Approximate values: calculated results with some random noise added.

The approximate HSE06 + spin-orbit coupling value of the CBO (AlSb − Al0.1875Ga0.8125Sb) for Al0.1875Ga0.8125Sb/AlSb on Al0.9375Ga0.0625Sb(001) is about 0.49 eV.
Method: approximate DFT (r2SCAN); property: pairing energy (isolated defects minus complex) for Be_Ga⁻¹ + S_O⁺² → (Be_Ga-S_O)⁺¹; structure: the sulfur–beryllium complex (S_O–Be_Ga) in β-Ga2O3; value: 1.4 eV.
The approximate HSE06 + spin-orbit coupling number for the segregation energy relative to the bulk of B in a void of the film (site 1, with no as neighbours) at a contact of amorphous Ti0.50(Si,Ge)0.50 on Si0.5Ge0.5, wide sample 8 is about -0.3 eV.
Going by approximate DFT (r2SCAN), the impurity segregation energy (interface minus bulk Al0.5Ga0.5As) for tellurium occupying the arsenic site at the boundary between the Al0.5Ga0.5As layer and the underlying GaAs(001) (0.78·10¹⁴ at./cm²) should be about -0.03 eV.
Method: approximate hybrid DFT (HSE06); property: (+6/+5) CTL below the CBM; structure: the nitrogen–sulfur complex (N_i–S_O) in monoclinic HfO2 (P21/c) (remark: S_O–N_i(+6) may not be converged; S_O–N_i(+5) can rearrange into a lower defect; S_O–N_i(+5) may not be converged; S_O–N_i can rearrange into a lower defect; a level of S_O–N_i may be missing); value: 4.63 eV.
We consider Hf(0001) deposited on rhombohedral Al2O3(0001) (remark: this method failed a lab check: work of separation), for which the approximate r²SCAN+rVV10 separation work is 1.62 J m⁻².
In the case of N substituting for Ge or Si at the interface between Si0.5Ge0.5 and the Ge(001) substrate (1.55·10¹⁴ at./cm²) (remark: another sort of site lies lower; the alloy is an ordered stand-in), the energy on the substitutional site in the first atomic layer of Ge relative to the main interface site from approximate DFT (r2SCAN) is about 0.30 eV.
